Estimated by a model fitted to DFT

estimated r²SCAN+rVV10 predicts that a CoAl(110)/SrO(110) (rock salt type) stack (remark: this method failed a lab check: a work of adhesion's change between two substrates) has a work of separation (WoS) of 1.34 J/m².
estimated r²SCAN+rVV10 gives a TiTc(111)/LuRh2(111) junction a work of interfacial separation of 4.54 J/m².
estimated r²SCAN+rVV10 gives an Ag3PS4(010)/Cu2MgSiSe4(010) junction a work of interfacial separation of 0.66 J/m².
estimated r²SCAN+rVV10 predicts that a RuGa2(111)/DyCl3(001) junction has a work of interfacial separation of 0.48 J/m².
estimated r²SCAN+rVV10 gives a RuAl(100)/BaF2(111) junction (remark: this method failed a lab check: work of separation) a work of interfacial separation of 0.79 J/m².
estimated r²SCAN+rVV10 predicts that a CoAl(110)/cubic CdSe(100) junction (remark: this method failed a lab check: work of separation) has a work of interfacial separation of 1.84 J/m².
estimated r²SCAN+rVV10 predicts that an Ag2F(10-10)/CuBS2(110) junction (remark: this method failed a lab check: work of separation) has a work of interfacial separation of 0.78 J/m².
estimated r²SCAN+rVV10 predicts that a SrHCl(001)/MgBe2N2(10-11) junction has a work of interfacial separation of 0.25 J/m².
estimated r²SCAN+rVV10 predicts that a Nb2C(100)/Zr5Te4(110) junction has a work of interfacial separation of 2.26 J/m².
estimated r²SCAN+rVV10 gives a LiTl(110)/Mg2SiO4(100) junction (remark: this method failed a lab check: work of separation) a work of interfacial separation of 1.23 J/m².
estimated r²SCAN+rVV10 gives a CaAg(001)/TaN(10-10) [P-6m2] junction a work of interfacial separation of 1.83 J/m².
estimated r²SCAN+rVV10 predicts that an AuSn4(001)/Co2B(101) junction has a work of interfacial separation of 2.7 J/m².
estimated r²SCAN+rVV10 gives a FeNi3(110)/Al(111) junction a work of interfacial separation of 4.41 J/m².
estimated r²SCAN+rVV10 predicts that Pbcn W2C(101) on Fm-3m LaH2(111) has a work of interfacial separation of 2.76 J/m².
estimated r²SCAN+rVV10 predicts that Pm-3m ThTe(110) on Pm-3m Ti3AlC(100) has a work of interfacial separation of 2.14 J/m².
estimated r²SCAN+rVV10 gives Pnma IrSi(101) on Cmcm CaAg(001) a work of interfacial separation of 2.36 J/m².
estimated r²SCAN+rVV10 predicts that Pnma SrRuO3(010) on Fm-3m NiSi2(110) has a work of interfacial separation of 2.51 J/m².
estimated r²SCAN+rVV10 predicts that a β-Co(100)/YbIn(110) junction has a work of interfacial separation of 2.58 J/m².
estimated r²SCAN+rVV10 predicts that a Ru(0001)/Co2B(110) junction has a work of interfacial separation of 4.92 J/m².
estimated r²SCAN+rVV10 predicts that an YPt3(111)/As2Te3(100) junction (remark: this method failed a lab check: work of separation) has a work of interfacial separation of 1.68 J/m².
estimated r²SCAN+rVV10 gives a RuO2(110)/NiSb(10-10) junction a work of interfacial separation of 1.22 J/m².
estimated r²SCAN+rVV10 predicts that a Mo2N(001)/TaRuSb(110) junction (remark: this method failed a lab check: work of separation) has a work of interfacial separation of 3.1 J/m².
estimated r²SCAN+rVV10 gives a BaTe2(112)/RbBr(110) junction a work of interfacial separation of 0.59 J/m².
estimated r²SCAN+rVV10 predicts that a V3Sb(110)/Cu15Si4(110) junction has a work of interfacial separation of 4.63 J/m².